Estimates for ideal, clean interfaces

crystal, functional, remark, work of separation per unit area [J m-2]
P63/mmc Pm(0001) on P42/mnm FeGa3(101), estimated r2SCAN+rVV10, this method failed a lab check: work of separation, 3.03
cubic Ca(110)/orthorhombic AlInN2(110) [wurtzite (10-10)], estimated r2SCAN+rVV10, this method failed a lab check: work of separation, 2.37
C2/m NbSb2(20-1) on P-3m1 Tm2O2S(01-11), estimated r2SCAN+rVV10, this method failed a lab check: work of separation, 1.14
hexagonal VB2(10-12)/face-centered cubic Th(110), estimated r2SCAN+rVV10, -, 3.47